These calculated values have been blurred a little, so none is exact.

[approximate r2SCAN+rVV10 with HSE06 band edges] The conduction offset (film less substrate) for the MgPSe3(0001) (R-3)/YOF(0001) (R-3m) interface is about -2.9 eV.
This section concerns a N vacancy defect neighboring a H interstitial in BN (F-43m, cubic) (remark: v_N–H_i can rearrange into a lower defect; v_N can rearrange into a lower defect), whose binding energy (positive if they attract) (between neutral defects) in approximate DFT-HSE06 is about 5.83 eV.
Within approximate r2SCAN+rVV10, the work of separation for MgNb2O6(010) (Pbcn) covered by MgCu2(110) (Fd-3m) (remark: this method failed a lab check: work of separation) comes to 1.16 J/m².
Property: binding energy (positive if they attract) (O_N(+1) + O_N(+1) → O_N–O_N(+2)); system: O on the N site neighboring O on the N site in hexagonal BN; approximate DFT-HSE06 value: about -1.6 eV.
With approximate DFT-r2SCAN, the free energy of segregation to grain boundaries for a solid solution of boron in titanium at a temperature of 800 K is -0.1 eV.
Density functional theory with approximate HSE06 + spin-orbit coupling puts the hole barrier from the first layer into the second for the ZnCdSe (37.5% Zn)/CdSSe (25% Se) interface (substrate: InP(001)) at about 0.5 eV.
[approximate DFT-r2SCAN] The segregation energy (from the interior of GaN) for an interstitial copper atom at the interface of In0.25Ga0.75N grown on (0001)-oriented GaN (2.85×10¹⁴ per cm²) is about -0.5 eV.
